* potassium yttrium selenide KY5Se8 (C2/m, No. 12), (1 0 1) face: ML-r2SCAN meta-GGA surface formation energy 0.41 J/m²
* Li6CaO4 (P63mc), (10-10) surface: ML-r2SCAN meta-GGA ionization energy 3.66 eV
* In(101) on top of BiS2(10-1): ML-r2SCAN+rVV10 (remark: this method failed a lab check) W_sep 0.83 J/m²
* CdMg2SeS2 (Cmc21, No. 36), interstitial copper atom (Cu_i): an ML model of the study of a defect (r2SCAN+rVV10, against HSE06's band edges, with one trapped carrier's self-interaction removed) (remark: further charges may be stable) defect formation enthalpy at mid-gap EF under the growth conditions most favourable to the defect 0.95 eV
* MoSi15H14 (P1): ML-r2SCAN meta-GGA formation energy 0.07 eV atom⁻¹
* Sc-Mg-Pd compound ScMg3Pd4 (Im-3m, No. 229): ML-r2SCAN meta-GGA formation energy -0.77 eV atom⁻¹
* calcium tin nitride Ca7Sn3N2 (Cmmm, No. 65): ML-r2SCAN meta-GGA bulk modulus K 53 GPa
* Y-Os-Zn compound YOs2Zn2 (I4/mmm, No. 139), (0 0 1) face: ML-r2SCAN meta-GGA E_vac − EF 3.19 eV
* Na2SiS3 (C2/m, No. 12), (1 0 -1) face: ML-r2SCAN+rVV10 surface formation energy 0.35 J/m²
* Ta-Ru-Al-Sn compound Ta3Ru8Al3Sn2 (P4/mmm, No. 123): ML-r2SCAN+rVV10 formation energy -0.64 eV atom⁻¹
* MgS0.125Se0.875/MgSe on GaSb(110): ML-HSE06 + SOC (remark: this method failed a lab check) ΔEv (MgS0.125Se0.875 relative to MgSe) -0.04 eV
* amorphous SiO2/Nb3Ir interface: ML-r2SCAN meta-GGA (remark: a learned potential made the glass; this method failed a lab check) effective work function 3.98 eV
* Fe5Co6Ga (Immm), (100) surface: ML-r2SCAN meta-GGA surface formation energy 2.53 J/m²
* chromium cobalt fluoride CrCoF4 (C2/c, No. 15): ML-r2SCAN+U (remark: without LO-TO splitting) maximum zone-center phonon frequency (no LO-TO splitting) 552 cm-1
* amorphous W0.46C0.41H0.13 (2.649 g/cm3): ML-r2SCAN+rVV10 (remark: a learned potential made the glass) formation energy E_f 0.46 eV atom⁻¹
* amorphous Zr47Si39Ge14 oxide: ML-r2SCAN+rVV10 (remark: a learned potential made the glass) formation energy E_f -3.08 eV atom⁻¹